Predictions of a model fitted to DFT for materials that may not exist.

When PtSi₁₅O₃₂ (#12) is calculated with ML-r²SCAN, the electron effective mass is 5.9 m_e.
When Nb₇Na₇Se₅S₁₅ (#18) is calculated with ML-r²SCAN+rVV10, the electron effective mass is 2.50 m_e.
We ran ML-r²SCAN on CaCl₂F₁₂ (#147) and found that its electron effective mass is 6.7 m_e.
When Rb3BaPb2F9 (P1) is calculated with ML-r²SCAN, the electron effective mass is 1.19 m_e.
We ran ML-r²SCAN on KNaRu2O6 (P2) and found that its electron effective mass is 3.4 m_e.
We ran ML-r²SCAN+rVV10 on CuB₂₄H₂₄Ir (#8) and found that its electron effective mass is 4.6 m_e.
We ran ML-r²SCAN on AgSrBr₆ (#2) and found that its electron effective mass is 4.4 m_e.
When MnTe2N4H8S4 (P21) is calculated with ML-r²SCAN+rVV10, the electron effective mass is 1.20 m_e.
When SnLi₂F₆ (#136) is calculated with ML-r²SCAN, the electron effective mass is 0.81 m_e.
We ran ML-r²SCAN+U on CdFeMoF10 (P31c) and found that its electron effective mass is 17.7 m_e.
When Co2AuScO6 (Fm-3m) is calculated with ML-r²SCAN, the electron effective mass is 1.09 m_e.
We ran ML-r²SCAN+rVV10 on C₁₅H₂₀O₄Se (#2) and found that its electron effective mass is 7.2 m_e.
We ran ML-r²SCAN+U+rVV10 on PaF₃ (#15) and found that its electron effective mass is 4.6 m_e.
We ran ML-r²SCAN+rVV10 on Bi2PbSe4 (R-3m) and found that its electron effective mass is 0.194 m_e.
We ran ML-r²SCAN on VAgN₂ (#122) and found that its electron effective mass is 0.66 m_e.
We ran ML-r²SCAN+rVV10 on VCuP₂S₆ (#82) and found that its electron effective mass is 6.0 m_e.